compound, symmetry, case, theory, remark, result
HfTiCd4Pb2O12, No. 2, -, ML-HSE06, -, optical permittivity ε_opt 5.14
ZnGeSe3, No. 20, Al_{Ge}, ML-HSE06, further charges may be stable, charge-state transition level (+/0) referenced to the VBM 0.13 eV
film of hexagonal Ti2AlC(0001) on monoclinic GdNbO4(110), -, -, ML-r2SCAN+rVV10 with HSE06 band edges, this method failed a lab check; 4f levels left out, barrier height ΦBn 0.65 eV
cubic MgS(100)/tetragonal LiOH(001) stack, -, -, ML-r2SCAN+rVV10, this method failed a lab check, work per unit area to separate the interface into two free surfaces 0.32 J/m²
Sr0.5Pb0.5SnO3/PbSnO3 on SrZr0.75Sn0.25O3(001), -, -, an ML model of a dielectric-dependent hybrid+SOC, this method failed a lab check, conduction-band offset (PbSnO3 minus Sr0.5Pb0.5SnO3) -0.04 eV
FeNiLa4, No. 123, (110) surface, ML-r²SCAN, -, E_ads(H) from r2SCAN -0.88 eV
amorphous Ge62Sr30Y8 oxide, -, -, ML-HSE06, a learned potential made the glass, predicted Eg (with band tails) 4.69 eV
Cd(0001)/N-terminated TaN(10−12) (tungsten carbide structure) stack, -, -, ML-r2SCAN+rVV10, this method failed a lab check, reversible work per unit area to separate the interface into two free surfaces 0.99 J/m²
Al6Se7, P21/m, Br on Se's site, ML-r2SCAN+rVV10 with HSE06 band edges, further charges may be stable, charge-state transition level (+/0) referenced to the VBM 0.64 eV
ML Sb2Te3/Ag(100) interface, -, -, ML-r2SCAN+rVV10, -, unrelaxed work of separation W_sep 0.85 J/m²
ScN, Fm-3m, (110) surface, ML-RPBE, -, ΔE_S (RPBE) -1.29 eV
non-crystalline Te59Se41, -, -, an ML model of a learned potential, -, ρ 5.28 g/cc
Ba3Zn2O5, No. 60, -, ML-r²SCAN, without LO-TO splitting, ω_max(Γ) 566 cm⁻¹
orthorhombic TiSi(110)/tetragonal Ba2ZrO4(001) stack, -, -, ML-r2SCAN+rVV10, this method failed a lab check, work per unit area to separate the interface into two free surfaces 1.22 J/m²
amorphous Hf63Fe20La17 oxide, -, -, ML-r2SCAN+rVV10, a learned potential made the glass, Young modulus 121 GPa
Si18H7F5, No. 15, -, ML-r2SCAN+rVV10, -, electron effective mass 0.65 mₑ
Ag2MgZrSe4, No. 82, -, ML-r2SCAN+rVV10, -, total (electronic + ionic) dielectric constant 8.8
Hg2PoS, No. 122, (110) surface, ML-r2SCAN+rVV10, -, γ_surf 0.25 J/m²
La6CoRh, No. 215, -, ML-r²SCAN, -, E_form -0.16 eV per atom
Cs3InCr2Cl9, P-3m1, -, ML-HSE06, -, predicted band-gap energy 0.00 eV
ZrWTeO8, No. 3, "interchange of one Te atom and one W atom, charge: 0", ML-r²SCAN, -, defect formation energy E_form of a closely spaced antisite pair 0.08 eV
Al(111)/TiN(110) (rock salt type) stack, -, -, ML-r2SCAN+rVV10, this method failed a lab check, reversible work per unit area to separate the interface into two free surfaces 2.69 J/m²
Ba2SrSnSe4, No. 10, -, ML-r2SCAN and r2SCAN+rVV10, -, total (electronic + ionic) dielectric constant 32.9
Mn7AuN2, No. 123, (110) surface, ML-r²SCAN, -, electron work function 3.83 eV